Estimates from a network trained on simulations for real and hypothetical materials.

At the ML-r²SCAN on a learned potential's paths level, V_Au migration in IrAuZn (P4/nmm, #129) (path: the easiest) shows an Em of 0.8 eV.
At the ML-r²SCAN+rVV10 level, dilute-limit Mg incorporation in antimony (C2/m, #12) shows an E_sol relative to the pure solute element of -0.1 eV.
According to ML-r²SCAN, the neutral O vacancy (Vac_O) in BaNb2V2O11 (R-3m, #166) (O-rich) has a formation energy of 4.4 eV.
According to ML-r²SCAN+rVV10, SnP2Se3S3 (R3, #146) has a bulk modulus of 24 GPa.
According to ML-HSE06, amorphous As87La13 oxynitride with 28% N (remark: a learned potential made the glass) has a predicted band gap Eg including band-tail states of 3.4 eV.
At the ML-HSE06, on the structure from r²SCAN level, CaFeO2 (I41/amd, #141) shows a HSE06 electronic dielectric constant of 4.3.
According to ML-r²SCAN, Nd2ZnSnO6 (P21/c, #14) has a clamped-ion dielectric permittivity ε(∞) of 4.4.
At the ML-r²SCAN+rVV10 level, amorphous La54Si33Pb13 oxide (remark: a learned potential made the glass) shows a volumetric mass density of 5.6 g/cm³.
At the ML-r²SCAN with HSE06 band edges level, a Nb substitutional on Zr (Nb_Zr) in CaZrV2O8 (I-4m2, #119) (remark: further charges may be stable) shows a (0/-) CTL above the VBM of 4.0 eV.
According to ML-r²SCAN, the KAg3Se2 (10-1) surface (C2/m, #12) has a VBM depth below vacuum of 4.5 eV.
At the ML-HSE06 level, NbGaSi (F-43m, #216) shows a predicted band-gap energy of 0.0 eV.
According to ML-r²SCAN with hybrid band edges, the 4H-SiC–amorphous Ga0.7Ti0.3O1.65 interface (remark: a learned potential made the glass; this method failed a lab check) has a conduction-edge offset (insulator relative to the semiconductor) of -0.1 eV.